Estimates, from a fitted model

Columns: ML-estimated Debye temperature [K]; ML-estimated total thermal conductivity [W/(m K)]; ML-estimated T_m [K]; ML-estimated formation enthalpy [eV/at.]; ML-estimated atomic volume [Å³ per atom]
Pb₁.₂₂Bi₀.₇₈Pd (I4/mcm), 150 15 752 -0.25 23.8
Na₅S₃, 350 3.7 1255 -1.21 22.6
SrGa₄Si₁₂, 430 12 1057 -0.08 19.23
Ti2GaSn2Sb (I-42d), 310 12 1296 -0.44 20.0
HoNi₄P₂, 430 12 1689 -0.86 12.93
CuBSi2, 590 37 1106 -0.05 12.61
SrDy2Ge2, 270 3.8 1915 -0.84 26.6
As2Pb, 180 3.9 875 -0.06 24.8
KCuAg₂HgI₇, 98 0.25 603 -0.56 36.3
S₀.₅₇Ru₁.₄₃, 330 5.0 1517 -0.21 14.34
Ba₂ZnP₂, 240 1.3 1516 -1.05 28.9
LaCuP₂, 340 14 1530 -1.00 19.19
ZrGeF₂, 350 13 1225 -2.58 15.29
Mg₀.₆₈Fe₁.₃₂SiO₄, 590 3.1 1630 -2.55 10.44
GdPd3B0.2975P0.0525, 250 17 1619 -0.81 16.38
Ni₂Ir, 400 64 1794 0.00 12.08
CeSn12Ru4, 250 2.1 1357 -0.29 21.8
Ta2V3.59Si0.41, 350 11 2178 -0.19 15.01
Co₃SiRh, 390 13 1443 -0.34 11.65
Ba₀.₉₂Ni₄Sb₅.₉₃Sn₆.₀₇, 270 17 1069 -0.32 23.2
PtSr, 200 38 1750 -0.76 26.0
Li₀.₈₈Nb₃N₃.₆₂O₀.₃₈, 490 16 2257 -1.30 10.54
CaB₅ClO₁₁, 510 3.2 911 -2.26 12.45
Mn₃Pd₀.₀₂Rh₀.₉₈, 400 17 1600 -0.24 13.64
Tl₂AuAsS₄, 140 0.52 784 -0.22 25.2
Si₂Ir₂F, 290 18 1549 -1.06 13.86
NdGe₂Au₂, 220 21 1361 -0.57 19.79
Te₁.₈Ge₁.₀₂Fe₂.₉₂O₀.₂, 210 4.3 1088 -0.20 18.64
KFePO4, 420 2.5 1252 -2.35 13.82
LaBTeS₂ (P4/nmm), 210 1.3 1212 -1.31 24.8
ScGa₃Te, 260 20 1092 -0.59 21.1
CuI₂, 130 1.5 649 -0.23 32.1